Estimates for ideal, clean interfaces

InF3 (10-14) grown on YCrO3 (100) | ML-estimated r²SCAN+rVV10 | interfacial work of separation: 2.53 J/m²
LuMg (100) grown on InP (100) | ML-estimated r²SCAN+rVV10 (remark: this method failed a lab check: work of separation) | interfacial work of separation: 3.38 J/m²
tetragonal ZrO2 (001) grown on MgSiAs2 (001) | ML-estimated r²SCAN+rVV10 | interfacial work of separation: 1.23 J/m²
Pm-3m MgPd(111) on Pm-3m VTc(110) | ML-estimated r²SCAN+rVV10 | interfacial work of separation: 3.52 J/m²
R-3m Pt2Te3(0001) on P-3m1 Pd3P2S8(0001) | ML-estimated r²SCAN+rVV10 (remark: this method failed a lab check: work of separation) | interfacial work of separation: 0.16 J/m²
TbZn (110) grown on SrHg (110) | ML-estimated r²SCAN+rVV10 | interfacial work of separation: 1.59 J/m²
Ni3Si (110) grown on trigonal Pr2O3 (0001) | ML-estimated r²SCAN+rVV10 (remark: this method failed a lab check: work of separation) | interfacial work of separation: 2.11 J/m²
hexagonal Co (10-10) grown on α-W (111) | ML-estimated r²SCAN+rVV10 | interfacial work of separation: 5.94 J/m²
IrSi (011) grown on SiS2 (010) | ML-estimated r²SCAN+rVV10 (remark: this method failed a lab check: work of separation) | interfacial work of separation: 0.31 J/m²
Mo2GaC (10-12) grown on TaRu (101) | ML-estimated r²SCAN+rVV10 | interfacial work of separation: 4.42 J/m²
P-31m Ta2N(10-10) on Pnma IrGe(001) | ML-estimated r²SCAN+rVV10 | interfacial work of separation: 3.77 J/m²
Fm-3m Ac(100) on Fd-3m LaRu2(111) | ML-estimated r²SCAN+rVV10 | interfacial work of separation: 2.23 J/m²
Nb2Se (001) grown on RuAl (100) | ML-estimated r²SCAN+rVV10 | interfacial work of separation: 3.24 J/m²
P63/mmc Hf(0001) on I4/mmm Pt2Si(100) | ML-estimated r²SCAN+rVV10 | interfacial work of separation: 4.44 J/m²
Pd (111)/MgWO4 (−111) (wolframite type) | ML-estimated r²SCAN+rVV10 (remark: this method failed a lab check: a work of adhesion's change between two substrates) | interfacial work of separation: 0.96 J/m²
Zr2Si (001) grown on ScAl3 (100) | ML-estimated r²SCAN+rVV10 | interfacial work of separation: 3.71 J/m²